Ni8Pt6SnZn16 (C2/m); ML-DFT (r2SCAN); resistivity scaling figure of merit ρλ for the best axis 9.6 ×10⁻¹⁶ Ω m²
InPd5Se (P4/mmm); ML-DFT (r2SCAN); resistivity scaling figure of merit ρλ for the best axis 16.9 ×10⁻¹⁶ Ω m²
FeGe2Te6 (P-62m); ML-DFT (r2SCAN); resistivity scaling figure of merit ρλ for the best axis 35.6 ×10⁻¹⁶ Ω m²
PdZn2 (P63/mmc); ML-DFT (r2SCAN); resistivity scaling figure of merit ρλ for the best axis 10.1 ×10⁻¹⁶ Ω m²
AlHf2Pd9 (P4/mmm); ML-DFT (r2SCAN); resistivity scaling figure of merit ρλ for the best axis 26.7 ×10⁻¹⁶ Ω m²
GaSc4Si2Zn (P21/c); ML-DFT (r2SCAN); resistivity scaling figure of merit ρλ for the best axis 17.6 ×10⁻¹⁶ Ω m²
CoSi2Zn (Pnma); ML-DFT (r2SCAN); resistivity scaling figure of merit ρλ for the best axis 13.6 ×10⁻¹⁶ Ω m²
Cr3WNi4 (P4/mmm); ML-DFT (r2SCAN); resistivity scaling figure of merit ρλ for the best axis 10.5 ×10⁻¹⁶ Ω m²
Al3Fe2Ga22La5 (Cm); ML-DFT (r2SCAN); resistivity scaling figure of merit ρλ for the best axis 24.2 ×10⁻¹⁶ Ω m²
MgOsRh2C (P63mc); ML-DFT (r2SCAN); resistivity scaling figure of merit ρλ for the best axis 9.4 ×10⁻¹⁶ Ω m²
Zr5GaSb3 (P63/mcm); ML-DFT (r2SCAN); resistivity scaling figure of merit ρλ for the best axis 28.7 ×10⁻¹⁶ Ω m²
MoZnZr2 (P4/mmm); ML-DFT (r2SCAN); resistivity scaling figure of merit ρλ for the best axis 8.5 ×10⁻¹⁶ Ω m²